Properties predicted by machine learning for known or invented materials (not simulated directly):

ML-r2SCAN+rVV10 gives Bi2Pb3Se2S4 (R-3m, rhombohedral) an E_f of -0.58 eV per atom.
ML-r2SCAN, from the Fermi surface gives RbPt2P2 (I4/mmm) an average unscreened plasma frequency of 4.93 eV.
ML-HSE predicts that Sn4Li3Cs3S5 (Cm, monoclinic) has an estimated bandgap of 1.19 eV.
ML-r²SCAN gives O dissolved in Rh at 600 K a grain-boundary segregation free energy ΔG_seg of -1.18 eV.
ML-r²SCAN gives the largely disordered Au3Ir/a-HfO2 interface (remark: a learned potential made the glass; this method failed a lab check) an effective gate work function φm,eff of 5.09 eV.
ML-HSE gives HfY3Li3S8 (R-3m, rhombohedral) an estimated bandgap of 2.59 eV.
ML-r2SCAN with HSE06 band edges gives a NbCrN/6H-SiC (000-1) stack (remark: this method failed a lab check) an electron injection barrier of 1.28 eV.
ML-r2SCAN with HSE06 band edges predicts that a La4Rh3/SiGe (001) stack (remark: this method failed a lab check) has an electron injection barrier of 0.36 eV.
ML-r²SCAN gives amorphous SiO2/HfO2 with an oxide layer of 50% Ac and 50% Nb (remark: a learned potential made the glass; this method failed a lab check; the HfO2 is largely crystalline) a ΔVt of -0.388 V.
ML-r2SCAN+rVV10 gives an Os (0001) contact to GeSe monolayer an unrelaxed work of separation W_sep of 2.48 J/m^2.
ML-r²SCAN predicts that InTi2 (P-3m1, trigonal) has an E_f of -0.20 eV per atom.
ML-r2SCAN+rVV10 predicts that a neutral missing sodium atom (V_Na) in NaAs (P212121, orthorhombic) (Na-rich) has an energy of formation of 1.60 eV.
ML-HSE predicts that antisite selenium on the cadmium sublattice (Se_Cd) in Cd5Se4S (R3m, rhombohedral) (remark: further charges may be stable) has a (+1/0) level relative to the valence band maximum of 0.41 eV.
ML-r²SCAN predicts that FeAgPdY (F-43m, cubic) has a ħω_p of 4.41 eV.
ML-r²SCAN gives glassy tin indium lanthanum silicon oxide (In/(Sn+In+La+Si) = 0.13, La/(Sn+In+La+Si) = 0.09, Si/(Sn+In+La+Si) = 0.07) (remark: a learned potential made the glass) a DC dielectric constant of 14.9.
ML-RPBE gives the (110) surface of ZnSiSb2 (I-42d) a CO adsorption energy (RPBE) of -0.39 eV.
ML-r²SCAN gives the Be2CdS3(100) surface (Cmc21, orthorhombic) a surface energy of 0.49 J/m^2.
ML-r2SCAN+rVV10 with HSE06 band edges predicts that NiAl(110) on Ga2O3(010) (β-gallia structure) has an electron injection barrier of 0.78 eV.
ML-r2SCAN+rVV10 predicts that two-layer S2PO5(OH) (remark: this method failed a lab check) has an interfacial work of separation of 0.198 J/m^2.
ML-r2SCAN+rVV10 with HSE06 band edges predicts that I4/mcm CoSn2 (100) on top of P-3m1 HfSe2 (0001) (remark: this method failed a lab check) has an electron injection barrier of 0.20 eV.
ML-r²SCAN gives the Ru3Mo/a-HfO2 interface (remark: a learned potential made the glass; this method failed a lab check) an effective gate work function φm,eff of 4.25 eV.
ML-r2SCAN+rVV10 with HSE06 band edges predicts that a film of Ta (110) on wurtzite-structured ZnO (11−20) has an electron injection barrier of -0.26 eV.
ML-r²SCAN predicts that BeSiSb2 (Pna21, orthorhombic) has an ε(0) of 12.6.
ML-r2SCAN with HSE06's shift predicts that glassy BZrON (21.3 at.% B, 18.9 at.% Zr, 40.1 at.% O and 19.7 at.% N) (remark: a learned potential made the glass; this method failed a lab check) has an estimated Tauc gap of 3.79 eV.